Estimated by a model fitted to DFT

Q: What does ML-DFT-HSE06 give for the beryllium–lithium complex (BeHf–LiHf) in HfO2 [Pca2_1, #29]?
A: The binding energy Eb (positive = bound) for (Be_Hf–Li_Hf) (q = 0) from Be_Hf (q = 0) + Li_Hf (q = 0) is 1.76 eV.